Approximate values: calculated results with some random noise added.

If approximate HSE06 + SOC is used for Ga substituting for Si in atomic layer 2 of the interface between amorphous Ti0.50Si0.50 and Si (site 2, coordinated by 1 Ti and 4 Si, sample 7), the resulting ΔΦBn is 0.1 eV.
We consider Sn in a void on the film side of the a-Ti0.50Si0.50/Si interface (sample 1, site 1, coordinated by 1 Ti and 8 Si), for which the approximate HSE06 (VASP, unrelaxed) ΔΦBn is about 0.00 eV.
Estimated ΔΦBn for As for Si in plane 5 (site 1, with 2 Ge and 2 Si as neighbours) at a contact of amorphous Ti0.50(Si,Ge)0.50 on Si0.5Ge0.5, sample 2 (approximate r2SCAN (VASP, relaxed, k points: 4)): -0.52 eV.
The ΔΦBn obtained with approximate HSE06 + SOC for an amorphous Ti0.50(Si,Ge)0.50 contact on Si0.5Ge0.5 (sample 14) with As next to 1 Ti, 3 Ge and 4 Si atoms at void site 1 of the film is about 0.0 eV.
The ΔΦBn obtained with approximate r2SCAN (Ansatz, on VASP's structure, spin orbit: False) for Sn for Ge in plane 1 (site 4, with 3 Ti, 2 Ge and 1 Si as neighbours) at a contact of amorphous Ti0.50(Si,Ge)0.50 on Si0.5Ge0.5, sample 9 is 0.08 eV.
The approximate r2SCAN (VASP, relaxed) data give the ΔΦBn for P for Si in plane 3 (site 2, with 2 Ge and 2 Si as neighbours) at a contact of amorphous Ti0.50(Si,Ge)0.50 on Si0.5Ge0.5, sample 12 as -0.92 eV.
This section concerns the P-doped a-Zr0.50Si0.50/Si contact (sample 3, dopant on Si site 1 in plane 1, with 4 Si neighbors), whose ΔΦBn in approximate r2SCAN (VASP, relaxed) is -0.18 eV.
